Approximate values from a learned model for materials that may not exist (not calculations).

When amorphous Ta35Zr33Hf19Y13 oxide is calculated with ML-r²SCAN (remark: a learned potential made the glass), the DC dielectric constant is 20.6.

When a neutral Mg monovacancy in Mg2Sc3Sr [P-6m2, #187] (Mg-rich) is calculated with ML-r²SCAN, the formation energy is 1.25 eV.

We ran an ML model of a learned potential on amorphous Sr68Si32 oxide and found that its ρ_mass is 3.97 g/cc.

We ran ML-r²SCAN on Au3PdW2 [P-62m, #189] and found that its predicted energy gap is 0.00 eV.